Estimated by a model fitted to DFT

At the surrogate HSE06 level, the Y_Hf-O_i complex in monoclinic HfO2 shows a binding energy evaluated at the conduction band's bottom of -0.07 eV. According to estimated HSE06, B at a C site paired with a F atom occupying a C site in 4H-SiC (P63mc) (remark: shallow levels aren't counted) has a ε(+2/0) − E_V of 1.41 eV. According to ML-HSE06, Li occupying one Al site and the Li-on-Al substitution on neighbouring sites in α-Al2O3 has a binding energy at E_F = mid-gap of -1.89 eV.